These calculated values have been blurred a little, so none is exact.

The predicted pairing energy (neutral pair from neutral constituents, energy cost of separating the pair) for a nearest-neighbor O$_{S}$–Nb$_{W}$ pair in 2H-WS$_2$, using approximate HSE06, is about 0.28 eV.
For the pairing energy (neutral pair from neutral constituents, energy cost of separating the pair) of a nearest-neighbor H$_{i}$–V$_{C}$ pair in cubic diamond (C), approximate HSE06 yields about 6.63 eV.
In the approximate HSE06 description of a nearest-neighbor H$_{i}$–V$_{O}$ pair in bixbyite In$_2$O$_3$ (remark: the atom fills the vacancy), the pairing energy (neutral pair from neutral constituents, energy cost of separating the pair) is 0.62 eV.
The approximate HSE06 result for the pairing energy (neutral pair from neutral constituents, energy cost of separating the pair) of a nearest-neighbor V$_{Si}$–Sc$_{Si}$ pair in 4H-SiC (P6$_3$mc, #186) (remark: Sc_Si–v_Si(0) can rearrange into a lower defect; the host may rearrange around Sc_Si–v_Si(0); Sc_Si–v_Si can rearrange into a lower defect; v_Si can rearrange into a lower defect) is about 1.00 eV.
We consider a nearest-neighbor H$_{i}$–Ge$_{Al}$ pair in w-AlN, for which the approximate HSE06 pairing energy (neutral pair from neutral constituents, energy cost of separating the pair) is about 3.81 eV.
Turning to a nearest-neighbor Y$_{Ge}$–F$_{O}$ pair in alpha-quartz GeO$_2$ (P3$_1$21, #152) (remark: Y_Ge can rearrange into a lower defect), the approximate HSE06 pairing energy (neutral pair from neutral constituents, energy cost of separating the pair) amounts to about 5.01 eV.
